ML-HSE06 gives a (010)-oriented surface of SrZrSiO<sub>5</sub> (P2<sub>1</sub>/c, no. 14) (from the bulk band edges) an ionization potential of 7.64 eV.
ML-HSE06 gives the (11-20) surface of CdZnTeS (R3m) (from the bulk band edges) an ionization potential of 5.46 eV.
ML-HSE06 predicts that a (101)-oriented surface of dicalcium silicide (Pnma, no. 62) (from the bulk band edges) has an ionization potential of 3.12 eV.
ML-r²SCAN predicts that a (100)-oriented surface of Tb<sub>3</sub>Si<sub>2</sub>O<sub>8</sub>Cl (C2/c, no. 15) (from the bulk band edges) (remark: 4f levels left out) has an ionization potential of 7.21 eV.
ML-HSE06 gives the (11-1) surface of LiY3GeS7 (C2/c) (from the bulk band edges) an ionization potential of 6.40 eV.
ML-r²SCAN predicts that the (0001) surface of CaWN2 (P63/mmc) (from the bulk band edges) has an ionization potential of 2.70 eV.
ML-r²SCAN predicts that a (100)-oriented surface of BaIn<sub>2</sub>(WO<sub>4</sub>)<sub>4</sub> (C2/m, no. 12) (from the bulk band edges) has an ionization potential of 7.92 eV.
ML-HSE06 predicts that a (001)-oriented surface of zirconium titanate (P2<sub>1</sub>2<sub>1</sub>2, no. 18) (from the bulk band edges) has an ionization potential of 8.48 eV.